# Predictions of a model fitted to DFT for materials that may not exist (not calculations)

Within ML-DFT-r2SCAN, a neutral missing N atom in Ce3CaN4 [Pm-3m, No. 221] (N-rich chemical potentials) is found to have a formation energy of 3.0 eV.
Fe3In5Al2F30 [P-1, No. 2] was studied in ML-DFT-r2SCAN (remark: without LO-TO splitting), where its highest zone-center phonon equals 688 cm-1.
Within ML-r²SCAN+rVV10, orthorhombic FeSe2(101) covered by Td-WTe2(001) (remark: this method failed a lab check) is found to have a work of separation of 0.4 J/m².
Within ML-DFT-r2SCAN, CuSr2Si [R3m, No. 160] is found to have a formation energy of -0.3 eV/atom.